Machine-learning estimates for real and hypothetical materials (not calculations)

ML-r2SCAN+rVV10 run on monolayer InSe on Rh(100) finished: W_ad (unrelaxed) = 1.89 J m⁻²
ML-r2SCAN+rVV10 run on monolayer SnS2/Cd(0001) finished: W_ad (unrelaxed) = 0.55 J m⁻²
ML-r2SCAN+rVV10 run on monolayer α-In2Se3 (tetrahedral In down) on Pb(100) finished: W_ad (unrelaxed) = 0.28 J m⁻²
ML-r2SCAN+rVV10 run on monolayer antimonene/Co(10-10) finished: W_ad (unrelaxed) = 2.33 J m⁻²